amorphous SiO$_2$/HfO$_2$ with a mixed-oxide dipole layer (75% Ce, 25% Ge); ML-r2SCAN (remark: a learned potential made the glass; this method failed a lab check; the HfO2 is largely crystalline); V$_t$ shift: -0.467 V
amorphous SiO2/HfO2 with an oxide layer of 75% Sc and 25% W; ML-r2SCAN (remark: a learned potential made the glass; this method failed a lab check; the HfO2 is largely crystalline); V$_t$ shift: -0.123 V
amorphous SiO$_2$/HfO$_2$ with a mixed-oxide dipole layer (75% Al, 25% Nd); ML-r2SCAN (remark: a learned potential made the glass; this method failed a lab check; the HfO2 is largely crystalline); V$_t$ shift: -0.125 V
SiO$_2$/HfO$_2$ (amorphous, dipole layer: W oxide, cation dose: 3.6×10¹⁴/cm²); ML-r2SCAN (remark: a learned potential made the glass; this method failed a lab check; the HfO2 is largely crystalline); V$_t$ shift: -0.222 V
amorphous SiO2/HfO2 with an oxide layer of 75% Cs and 25% Hg; ML-r2SCAN (remark: a learned potential made the glass; this method failed a lab check; the HfO2 is largely crystalline); V$_t$ shift: -1.995 V
amorphous SiO$_2$/HfO$_2$ with a mixed-oxide dipole layer (75% La, 25% Th); ML-r2SCAN (remark: a learned potential made the glass; this method failed a lab check; the HfO2 is largely crystalline); V$_t$ shift: -0.577 V
amorphous SiO$_2$/HfO$_2$ with a mixed-oxide dipole layer (75% Ac, 25% Zr); ML-r2SCAN (remark: a learned potential made the glass; this method failed a lab check; the HfO2 is largely crystalline); V$_t$ shift: -0.507 V
amorphous SiO$_2$/HfO$_2$ with a mixed-oxide dipole layer (75% Tl, 25% W); ML-r2SCAN (remark: a learned potential made the glass; this method failed a lab check; the HfO2 is largely crystalline); V$_t$ shift: -0.984 V
SiO$_2$/HfO$_2$ (amorphous, dipole layer: Sn oxide, cation dose: 3.6×10¹⁴/cm²); ML-r2SCAN (remark: a learned potential made the glass; this method failed a lab check; the HfO2 is largely crystalline); V$_t$ shift: -0.016 V
amorphous SiO$_2$/HfO$_2$ with a mixed-oxide dipole layer (75% Dy, 25% Po); ML-r2SCAN (remark: a learned potential made the glass; this method failed a lab check; the HfO2 is largely crystalline); V$_t$ shift: -0.684 V
amorphous SiO$_2$/HfO$_2$ with a mixed-oxide dipole layer (75% V, 25% Be); ML-r2SCAN (remark: a learned potential made the glass; this method failed a lab check; the HfO2 is largely crystalline); V$_t$ shift: -0.088 V
amorphous SiO$_2$/HfO$_2$ with a mixed-oxide dipole layer (75% W, 25% Na); ML-r2SCAN (remark: a learned potential made the glass; this method failed a lab check; the HfO2 is largely crystalline); V$_t$ shift: -0.670 V
amorphous SiO$_2$/HfO$_2$ with a mixed-oxide dipole layer (75% Ta, 25% Pr); ML-r2SCAN (remark: a learned potential made the glass; this method failed a lab check; the HfO2 is largely crystalline); V$_t$ shift: -0.241 V
a-SiO$_2$/TmO_x/a-HfO$_2$; ML-r2SCAN (remark: a learned potential made the glass; this method failed a lab check; the HfO2 is largely crystalline); V$_t$ shift: -0.244 V
amorphous SiO$_2$/HfO$_2$ with a mixed-oxide dipole layer (75% Ti, 25% Rb); ML-r2SCAN (remark: a learned potential made the glass; this method failed a lab check; the HfO2 is largely crystalline); V$_t$ shift: -0.692 V
amorphous SiO2/HfO2 with an oxide layer of 50% B and 50% Lu; ML-r2SCAN (remark: a learned potential made the glass; this method failed a lab check; the HfO2 is largely crystalline); V$_t$ shift: -0.186 V
amorphous SiO$_2$/HfO$_2$ with a mixed-oxide dipole layer (75% Ti, 25% Sc); ML-r2SCAN (remark: a learned potential made the glass; this method failed a lab check; the HfO2 is largely crystalline); V$_t$ shift: -0.066 V
amorphous SiO$_2$/HfO$_2$ with a mixed-oxide dipole layer (75% K, 25% Ta); ML-r2SCAN (remark: a learned potential made the glass; this method failed a lab check; the HfO2 is largely crystalline); V$_t$ shift: -1.542 V
amorphous SiO$_2$–HfO$_2$ dielectric stack whose Li–Yb–O interlayer contains 3.6×10¹⁴ cations per square centimetre (50% Li and 50% Yb); ML-r2SCAN (remark: a learned potential made the glass; this method failed a lab check; the HfO2 is largely crystalline); V$_t$ shift: -0.653 V
a-SiO$_2$/RaO_x/a-HfO$_2$; ML-r2SCAN (remark: a learned potential made the glass; this method failed a lab check; the HfO2 is largely crystalline); V$_t$ shift: -1.120 V
amorphous SiO$_2$/HfO$_2$ with a mixed-oxide dipole layer (50% B, 50% La); ML-r2SCAN (remark: a learned potential made the glass; this method failed a lab check; the HfO2 is largely crystalline); V$_t$ shift: -0.466 V
amorphous SiO$_2$/HfO$_2$ with a mixed-oxide dipole layer (75% V, 25% P); ML-r2SCAN (remark: a learned potential made the glass; this method failed a lab check; the HfO2 is largely crystalline); V$_t$ shift: -0.303 V
amorphous SiO$_2$/HfO$_2$ with a mixed-oxide dipole layer (75% Ta, 25% Nd); ML-r2SCAN (remark: a learned potential made the glass; this method failed a lab check; the HfO2 is largely crystalline); V$_t$ shift: -0.223 V
amorphous SiO$_2$/HfO$_2$ with a mixed-oxide dipole layer (75% Ga, 25% Zr); ML-r2SCAN (remark: a learned potential made the glass; this method failed a lab check; the HfO2 is largely crystalline); V$_t$ shift: 0.078 V
amorphous SiO2/HfO2 with an oxide layer of 75% La and 25% Sc; ML-r2SCAN (remark: a learned potential made the glass; this method failed a lab check; the HfO2 is largely crystalline); V$_t$ shift: -0.540 V
amorphous SiO$_2$/HfO$_2$ with a mixed-oxide dipole layer (75% Sc, 25% Zr); ML-r2SCAN (remark: a learned potential made the glass; this method failed a lab check; the HfO2 is largely crystalline); V$_t$ shift: -0.099 V
amorphous SiO$_2$/HfO$_2$ with a mixed-oxide dipole layer (75% Ac, 25% Pm); ML-r2SCAN (remark: a learned potential made the glass; this method failed a lab check; the HfO2 is largely crystalline); V$_t$ shift: -0.587 V
amorphous SiO2/HfO2 with an oxide layer of 75% B and 25% In; ML-r2SCAN (remark: a learned potential made the glass; this method failed a lab check; the HfO2 is largely crystalline); V$_t$ shift: -0.127 V
amorphous SiO$_2$–HfO$_2$ dielectric stack whose Al–Ta–O interlayer contains 10.9×10¹⁴ cations per square centimetre (50% Al and 50% Ta); ML-r2SCAN (remark: a learned potential made the glass; this method failed a lab check; the HfO2 is largely crystalline); V$_t$ shift: 0.065 V
amorphous SiO$_2$/HfO$_2$ with a mixed-oxide dipole layer (50% Ho, 50% In); ML-r2SCAN (remark: a learned potential made the glass; this method failed a lab check; the HfO2 is largely crystalline); V$_t$ shift: -0.225 V
amorphous SiO2/HfO2 with an oxide layer of 75% Sn and 25% Ba; ML-r2SCAN (remark: a learned potential made the glass; this method failed a lab check; the HfO2 is largely crystalline); V$_t$ shift: -0.442 V